Machine-learning estimates, not calculations

* cubic Sc<sub>2</sub>O<sub>3</sub> (Ia-3), Se–Y defect pair (Se<sub>O</sub>–Y<sub>Sc</sub>): ML-HSE06 association energy (positive means attraction) for Se<sub>O</sub><sup>0</sup> + Y<sub>Sc</sub><sup>0</sup> → (Se<sub>O</sub>-Y<sub>Sc</sub>)<sup>0</sup> 0.1 eV
* w-AlN, Ag–La defect pair (Ag<sub>Al</sub>–La<sub>Al</sub>): ML-HSE06 association energy (positive means attraction) for p-type limit, E<sub>F</sub> = E<sub>v</sub> 0.14 eV
* 4H-SiC, vacancy–Cr defect pair (V<sub>Si</sub>–Cr<sub>i</sub>): surrogate HSE06 association energy (positive means attraction) for neutral defects 5.35 eV
* beta-Si<sub>3</sub>N<sub>4</sub>, Ti–Li defect pair (Ti<sub>Si</sub>–Li<sub>i</sub>): ML-predicted HSE06 association energy (positive means attraction) for Ti<sub>Si</sub><sup>0</sup> + Li<sub>i</sub><sup>+</sup> → (Ti<sub>Si</sub>-Li<sub>i</sub>)<sup>+</sup> 0.18 eV
* C (Fd-3m), Co on C's site next to Ti on C's site: ML-HSE06 association energy (positive means attraction) for Co<sub>C</sub><sup>+</sup> + Ti<sub>C</sub><sup>+</sup> → (Co<sub>C</sub>-Ti<sub>C</sub>)<sup>2+</sup> 1.9 eV
* HfO2 (Pca21), Lu on Hf's site next to interstitial Co: ML-estimated HSE06 association energy (positive means attraction) for Lu<sub>Hf</sub><sup>-</sup> + Co<sub>i</sub><sup>0</sup> → (Lu<sub>Hf</sub>-Co<sub>i</sub>)<sup>-</sup> 0.22 eV
* h-BN, Sn–Co defect pair (Sn<sub>B</sub>–Co<sub>i</sub>): ML-HSE06 association energy (positive means attraction) for Sn<sub>B</sub><sup>+</sup> + Co<sub>i</sub><sup>+</sup> → (Sn<sub>B</sub>-Co<sub>i</sub>)<sup>2+</sup> -0.85 eV
* tetragonal SrTiO<sub>3</sub> (I4/mcm), Al–C defect pair (Al<sub>Ti</sub>–C<sub>O</sub>): estimated HSE06 (remark: shallow levels aren't counted) transition level (3+/5+) above E<sub>v</sub> 1.96 eV